Estimates for ideal, clean interfaces

compound	functional	remark	result
TbAs(100)/Cu3Al(001) junction	estimated r2SCAN+rVV10	-	ideal work of separation (W_sep) 1.72 J m⁻²
Fddd Ag2SO4(011) on Cmc21 BaZnF4(010)	estimated r2SCAN+rVV10	-	ideal work of separation (W_sep) 0.66 J m⁻²
Au(001)/LaAlO3(10−14)	estimated r2SCAN+rVV10	this method failed a lab check: a work of adhesion's change between two substrates	separation work 0.9 J m⁻²
YPt3(111)/SrZnO2(001) junction	estimated r2SCAN+rVV10	this method failed a lab check: work of separation	ideal work of separation (W_sep) 1.82 J m⁻²
rhombohedral MoS2(0001)/ErAuSn(110) junction	estimated r2SCAN+rVV10	-	ideal work of separation (W_sep) 1.07 J m⁻²
Fm-3m Au(100) on Im-3m Cs(110)	estimated r2SCAN+rVV10	-	ideal work of separation (W_sep) 1.19 J m⁻²
Nb3B2(110)/RuB2(100) junction	estimated r2SCAN+rVV10	-	ideal work of separation (W_sep) 4.55 J m⁻²
Cmcm InVO4(001) on R-3m B6P(10-11)	estimated r2SCAN+rVV10	-	ideal work of separation (W_sep) 3.1 J m⁻²
P-6m2 WC(10-10) on I4/mcm W2B(211)	estimated r2SCAN+rVV10	-	ideal work of separation (W_sep) 5.36 J m⁻²
Mg(0001)/Na(100) junction	estimated r2SCAN+rVV10	-	ideal work of separation (W_sep) 0.69 J m⁻²
Co2Si(001)/NiSb(10-11) junction	estimated r2SCAN+rVV10	-	ideal work of separation (W_sep) 3.1 J m⁻²
Pnma TiB(101) on Fm-3m TiN(100)	estimated r2SCAN+rVV10	-	ideal work of separation (W_sep) 3.01 J m⁻²
FePt(001)/RuB2(110) junction	estimated r2SCAN+rVV10	-	ideal work of separation (W_sep) 4.6 J m⁻²
InTe(110)/Pr2O2Te(103) junction	estimated r2SCAN+rVV10	this method failed a lab check: work of separation	ideal work of separation (W_sep) 0.69 J m⁻²
ZrGe(001)/Sb2Te(0001) junction	estimated r2SCAN+rVV10	-	ideal work of separation (W_sep) 0.92 J m⁻²
BaZnF4(010)/Pb3O4(100) junction	estimated r2SCAN+rVV10	-	ideal work of separation (W_sep) 0.46 J m⁻²
TaRu(111)/TaC(100) junction	estimated r2SCAN+rVV10	-	ideal work of separation (W_sep) 3.32 J m⁻²
V3Sb(100)/Zr(0001) junction	estimated r2SCAN+rVV10	-	ideal work of separation (W_sep) 3.59 J m⁻²
MgB2(0001)/ilmenite-type CaSnO3(0001) junction	estimated r2SCAN+rVV10	this method failed a lab check: work of separation	ideal work of separation (W_sep) 1.03 J m⁻²
P63/mmc Co(10-10) on C2/m CuNbO3(110)	estimated r2SCAN+rVV10	this method failed a lab check: work of separation	ideal work of separation (W_sep) 1.52 J m⁻²
TiTc(100)/SrGa4(103) junction	estimated r2SCAN+rVV10	-	ideal work of separation (W_sep) 3.21 J m⁻²
CoAl(110) on CeO2(111) (fluorite structure)	estimated r2SCAN+rVV10	this method failed a lab check: a work of adhesion's change between two substrates	separation work 1.88 J m⁻²
Y5Si3(10-10)/TmAu(110) junction	estimated r2SCAN+rVV10	-	ideal work of separation (W_sep) 2.45 J m⁻²
Pnma CaZrO3(100) on P4mm BaTiO3(110)	estimated r2SCAN+rVV10	-	ideal work of separation (W_sep) 2.74 J m⁻²